amorphous Sb16Ga15Te41Se28 was studied in an ML model of a learned potential, where its density equals 5.41 g/cm³.
Te₅₅Sb₂₁Ge₁₂Si₁₂ glass was studied in an ML model of a learned potential, where its density equals 5.25 g/cm³.
Within an ML model of a learned potential, Ge₄₂Se₃₅Sb₂₃ glass is found to have a density of 5.06 g/cm³.
Within an ML model of a learned potential, amorphous Si37Sb6Te47Se10 is found to have a density of 4.13 g/cm³.